Output of a DFT surrogate for materials that may not exist:

Task: estimate the ML-r2SCAN+rVV10 shifted to the HSE06 gap result for PbLaO2Br (P21/m, monoclinic).
Answer: real refractive index (589 nm) 2.1

Task: estimate the ML-r2SCAN+U result for CuMg14BeO16 (Cmmm, orthorhombic).
Answer: magnetization 0.02 T